Values estimated by a neural network:

ML-DFT-r2SCAN run on Rh, dilute-limit Sc incorporation finished: solution enthalpy referenced to the pure solute element = -2.36 eV
ML-DFT-PBEsol run on hexagonal Na4O6Te2Ti [#194] finished: shear modulus G = 28.2 GPa
ML-r2SCAN+rVV10 run on 2L-SrHI (remark: this method failed a lab check) finished: work of separation W_sep = 0.251 J m⁻²
ML-r2SCAN+rVV10 run on Pb2Sr6YbS9 [P-31m] finished: compression modulus = 56 GPa
ML-r2SCAN+rVV10 run on amorphous Ge33As67 (remark: a learned potential made the glass) finished: energy of formation = 0.06 eV/atom
ML-DFT-r2SCAN run on NiAs-type AsCo (remark: without LO-TO splitting) finished: highest Γ-point phonon frequency = 290 1/cm
ML-r2SCAN+rVV10 run on Y9AlGe3S21 [R3], (11-23) surface, from the bulk band edges finished: E_vac − E_VBM = 6.23 eV
ML-r2SCAN+rVV10 with HSE06 band edges run on Ir(001) on La2SiO5(−101) (X1 oxyorthosilicate structure) finished: Schottky barrier Φ_n = 3.43 eV